GaSb (110) with a Cr<sub>3</sub>Si overlayer | ML-r2SCAN meta-GGA | γ<sub>int</sub>: 2.00 J m⁻²
AlSb (110) with a LaC<sub>2</sub> overlayer | ML-r2SCAN meta-GGA | γ<sub>int</sub>: -0.13 J m⁻²
H-terminated diamond (110) with a Fe overlayer | ML-r2SCAN meta-GGA | γ<sub>int</sub>: 3.44 J m⁻²
AlGaN<sub>2</sub> (10-10) with a V<sub>2</sub>C overlayer | ML-r2SCAN meta-GGA | γ<sub>int</sub>: 1.83 J m⁻²
TiH2 on AlGaSb2(001) | ML-r2SCAN meta-GGA | γ<sub>int</sub>: 1.09 J m⁻²
β-Ga<sub>2</sub>O<sub>3</sub> (001) with an AuSn overlayer | ML-r2SCAN meta-GGA | γ<sub>int</sub>: 1.23 J m⁻²
AlSb (001) with a Pd<sub>2</sub>Ga overlayer | ML-r2SCAN meta-GGA | γ<sub>int</sub>: 0.29 J m⁻²
Si (001) with an Y<sub>2</sub>Au overlayer, with In segregated at the interface | ML-r2SCAN meta-GGA | γ<sub>int</sub>: -0.27 J m⁻²